Estimated by a model fitted to DFT

ML-predicted r2SCAN+rVV10 predicts that a MgCu2-type HfMo$_2$(110)/cubic AlP(110) stack (remark: this method failed a lab check: work of separation) has a work of separation W$_{sep}$ of 3.47 J m⁻².
ML-predicted r2SCAN+rVV10 predicts that an orthorhombic Pt$_2$Ge$_3$(201)/hexagonal TiSe(10$\bar{1}$0) stack has a work of separation W$_{sep}$ of 1.44 J m⁻².
ML-predicted r2SCAN+rVV10 predicts that an orthorhombic SrHfO$_3$(010)/cubic Rb$_2$Te(110) stack has a work of separation W$_{sep}$ of 0.5 J m⁻².
ML-predicted r2SCAN+rVV10 predicts that a CuAu-I-type MnPt(110)/cubic TiW(111) [bcc (111)] stack has a work of separation W$_{sep}$ of 4.25 J m⁻².
ML-predicted r2SCAN+rVV10 predicts that a hexagonal Ti$_2$AlC(0001)/orthorhombic Pd$_3$B(001) stack has a work of separation W$_{sep}$ of 4.39 J m⁻².
ML-predicted r2SCAN+rVV10 gives Be(0001) deposited on PdSi(111) (MnP type) (remark: this method has passed no lab check, and failed one on pairs that react) a work of separation W$_{sep}$ of 2.34 J m⁻².
ML-predicted r2SCAN+rVV10 gives a cubic ScB$_{12}$(100)/t-HfO$_2$(001) stack (remark: this method failed a lab check: work of separation) a work of separation W$_{sep}$ of 2.16 J m⁻².
ML-predicted r2SCAN+rVV10 predicts that P2/c ScTaO4(010) on I-42d SiO2(001) has a work of separation W$_{sep}$ of 2.6 J m⁻².
ML-predicted r2SCAN+rVV10 predicts that a rhombohedral PdCoO$_2$(01$\bar{1}$2)/TaN(11$\bar{2}$0) (P$\bar{6}$2m) stack has a work of separation W$_{sep}$ of 2.37 J m⁻².
ML-predicted r2SCAN+rVV10 predicts that P63/mmc Hf(0001) on Pmc21 AlGaN2(010) [wurtzite (10-10)] (remark: this method failed a lab check: work of separation) has a work of separation W$_{sep}$ of 3.21 J m⁻².
ML-predicted r2SCAN+rVV10 gives a C11b TaNi$_2$(110)/hexagonal MoC(10$\bar{1}$1) stack a work of separation W$_{sep}$ of 4.66 J m⁻².
ML-predicted r2SCAN+rVV10 gives K(110) deposited on YSi(010) (CrB type) (remark: this method has passed no lab check, and failed one on pairs that react) a work of separation W$_{sep}$ of 0.56 J m⁻².
ML-predicted r2SCAN+rVV10 gives a tetragonal TaMoN(001)/orthorhombic Cs$_2$P$_3$(001) stack (remark: this method failed a lab check: work of separation) a work of separation W$_{sep}$ of 0.32 J m⁻².
ML-predicted r2SCAN+rVV10 predicts that a hexagonal SrPd$_5$(10$\bar{1}$0)/B32 LiGa(100) stack has a work of separation W$_{sep}$ of 3.42 J m⁻².
ML-predicted r2SCAN+rVV10 gives a tetragonal CoPt(100)/rhombohedral Ni$_3$C(10$\bar{1}$4) stack a work of separation W$_{sep}$ of 4.6 J m⁻².
ML-predicted r2SCAN+rVV10 gives Fm-3m Ag(111) on P63mc Ru7B3(10-10) a work of separation W$_{sep}$ of 2.76 J m⁻².